Approximate values: calculated results with some random noise added.

The minimum computed energy of the pair at 4.6 Å relative to the pair at its shortest separation (total charge -3) obtained with approximate r²SCAN for a nitrogen–strontium defect pair (N<sub>O</sub>–Sr<sub>Hf</sub>) in monoclinic hafnium oxide (P2<sub>1</sub>/c) is -0.3 eV.
The approximate HSE06 + spin-orbit coupling functional places the change in n-type Schottky barrier height for P for Si in plane 2 (site 4, with 1 Ti and 4 Si as neighbours) at a contact of amorphous Ti0.33Si0.67 on Si, sample 2 at about -0.1 eV.
Using approximate r²SCAN (Ansatz, on a learned potential's structure, grain ang: 16, mesh ang: 50, relaxed ang: 10), we find that the GB segregation energy E<sub>seg</sub> per defect for the Ru (10-12) GB containing a vacancy at its loose site is about -0.5 eV.
Approximate r²SCAN | a gallium–copper defect pair (Ga<sub>Si</sub>–Cu<sub>i</sub>) in quartz (silica) (P3<sub>2</sub>21) (remark: the host may rearrange around Ga_Si–Cu_i(-2); the host may rearrange around Cu_i(-1)) | binding energy ((Ga<sub>Si</sub>-Cu<sub>i</sub>)[2-] formed from Ga<sub>Si</sub>[-] + Cu<sub>i</sub>[-], positive if bound) | about -0.22 eV
In this work, the binding energy (neutral pair from neutral constituents, positive if bound) for a nitrogen–silicon defect pair (N<sub>As</sub>–Si<sub>Ga</sub>) in gallium arsenide at the approximate HSE level is -0.17 eV.
Approximate r²SCAN predicts the energy of segregation to the interface from within AlN for Bi in place of N at the interface of AlN on GaN(0001) (0.71×10¹⁴ per cm²) to be -1.8 eV.
According to approximate HSE, the (0/-) thermodynamic transition level above the valence band edge for an aluminum–silicon defect pair (Al<sub>Si</sub>–Si<sub>Hf</sub>) in hafnon (hafnium silicate) (remark: Al_Si–Si_Hf can rearrange into a lower defect) equals about 0.89 eV.
As for a titanium–nitrogen defect pair (Ti<sub>Hf</sub>–N<sub>i</sub>) in monoclinic hafnium oxide (P2<sub>1</sub>/c) (remark: Ti_Hf–N_i(-3) can rearrange into a lower defect; Ti_Hf–N_i can rearrange into a lower defect; N_i(-3) can rearrange into a lower defect; the host may rearrange around N_i(-3); N_i can rearrange into a lower defect), the binding energy ((Ti<sub>Hf</sub>-N<sub>i</sub>)[3-] formed from Ti<sub>Hf</sub>[0] + N<sub>i</sub>[3-], positive if bound) with approximate r²SCAN comes out at 0.37 eV.
In the case of Pnma YScO3(110) on R-3c Ga2O3(01-12), the separation work from approximate r²SCAN+rVV10 is about 2.46 J/m².
The GB segregation energy E<sub>seg</sub> per defect for a Σ = 13 (134) rhodium grain boundary with F inserted into interstice 2, according to approximate r²SCAN+rVV10 (VASP, on a learned potential's structure, coarse mesh), is -2.06 eV.
With exchange and correlation described by approximate HSE, the energy at the top of the highest solute-atom jump for C migration by the vacancy mechanism in HfO2 (P21/c, monoclinic, on O's site, paired with a vacancy of O, charge 0) is about 3.1 eV.
Here the ΔE<sub>m</sub> for 3D migration for diffusion of interstitial hafnium in fluorite-type calcium fluoride (doubly positive, unpaired electrons: 2) is given by approximate r²SCAN as about 2.7 eV.
Q: What is the approximate r²SCAN+rVV10 separation work for BaBr<sub>2</sub>(100) on InSe(0001) (P6<sub>3</sub>/mmc)? A: about 0.27 J/m².
For the dopant–vacancy binding energy (positive for a bound pair) of Ti migration by the vacancy mechanism in Ag (Fm-3m, fcc, on Ag's site, paired with a vacancy of Ag), approximate r²SCAN yields about -0.05 eV.
Evaluating the binding energy (neutral pair from neutral constituents, positive if bound) for a fluorine–vacancy defect pair (F<sub>O</sub>–Vac<sub>Al</sub>) in theta-alumina with approximate HSE gives about 6.39 eV.
Note that the approximate r²SCAN free energy of solute segregation to grain boundaries for the Ta(Tl) alloy at 750 K is -0.24 eV.
When As- or P-site C at the In<sub>0.5</sub>Ga<sub>0.5</sub>As-on-InP(001) interface (1.43×10¹⁴ atoms/cm²) is treated with approximate r²SCAN, the energy of segregation to the interface from within In<sub>0.5</sub>Ga<sub>0.5</sub>As is 0.04 eV.
